Estimates, from a fitted model

# ML-estimated band gap [eV]; ML-estimated shear modulus G [GPa]; ML-estimated point of fusion [K]; ML-estimated compression modulus [gigapascals]; ML-estimated hardness [GPa]
O₁₃S₂Se₂Tm₂, 5.32 22 960 42.3 3.33
Rb2Mo3S3O16, 3.00 17 830 25.9 2.87
Mg₁.₅Ga₁.₅O₄, 5.29 80 2000 168 11.1
Ba₂GeP₂ (P2₁/c, #14), 0.99 25 1400 40.6 3.13
BeOSbSm (P4/nmm, #129), 1.22 39 1900 87 6.3
AgCdNa₆Sb₃, 1.05 14 950 26.7 1.55
Si₂.₇Ge₀.₃Os₂ (Pbcn, #60), 0.89 120 1900 229 12.4
CGd₂O₇Te, 4.64 39 1500 101 4.79
Eu₃P₄Se₉, 1.61 16 990 31.9 1.70
Ca₂CrO₆Zn, 1.93 42 1400 111 6.3
Cs₂TeBr₅.₈₈I₀.₁₂, 2.16 6.9 990 13.7 0.73
Ba₂InBiSe₄.₈₅O₀.₁₅, 1.83 20 1200 41.4 1.98
Cu2HgSn0.7Ge0.3S4, 1.03 25 1100 70 2.25
O₁₂RbS₂V₃, 1.82 31 1100 43.3 5.2
Ag2InAlSe4, 1.88 16 1200 50.1 1.76
CeCs₂Mo₃O₁₂, 2.98 16 1300 34.9 3.52